Estimates from a network trained on simulations for materials that may not exist (not simulated directly)

1. F-43m LuNiSb(110) on P63/mmc GaSe(0001): ML-r²SCAN+rVV10 with HSE06 band edges valence offset (film less substrate) 1.46 eV
2. crystalline Ta<sub>3</sub>Pb electrode on HfO<sub>2</sub>: ML-r²SCAN (remark: a learned potential made the glass; this method failed a lab check) effective work function 3.80 eV
3. rhombohedral NaYSi<sub>2</sub>O [#166], Fe substituting for Na, in the growth environment that most promotes this defect: ML-r²SCAN with HSE06 band edges (remark: further charges may be stable) formation energy with Fermi level in mid gap 2.10 eV
4. tetragonal Hf<sub>2</sub>Sn [#139], (110) facet: ML-r²SCAN surface energy 1.44 J/m²